Estimated by a model fitted to DFT

Within surrogate HSE06, substitutional As on the N site immediately neighbouring the Zr_Al substitutional defect in wurtzite AlN is found to have a binding energy (positive if they attract) (between neutral defects) of 0.41 eV.